Predictions of a model fitted to DFT for possibly hypothetical materials (not simulated directly)

1. Ca1 S6 Sr5 in C2/m: ML-r2SCAN and r2SCAN+rVV10 optical dielectric constant 4.4
2. non-crystalline Hf-Zr-Ti-O (cation ratio Hf:Zr:Ti = 53:38:9): ML-r2SCAN with HSE06's shift (remark: a learned potential made the glass; this method failed a lab check) estimated band gap energy by the Tauc method 4.5 eV
3. NaTiBO4 in I-4: ML-DFT-HSE06 estimated bandgap 5.9 eV
4. AgCuAsS4 in I-4: ML-r2SCAN+rVV10 bulk modulus K 40 GPa
5. O6 Te1 Ti2 in C2, (10-1) surface: ML-r2SCAN+rVV10 ionization potential (IP) 6.6 eV
6. As1 Cs1 K1 Na1 in R-3, paired K-on-Na and Na-on-K antisites, charge: 0: ML-r2SCAN+rVV10 ΔE for site exchange of a nearby atom pair 0.2 eV
7. Fe1 Mn3 S4 in Pmn21, S_{i} migration, path: the easiest: ML-HSE06 on a learned potential's paths diffusion barrier 0.6 eV
8. amorphous Si52Al21Ti19La8 oxide: ML-DFT-HSE06 (remark: a learned potential made the glass) estimated E_g including tail states 4.6 eV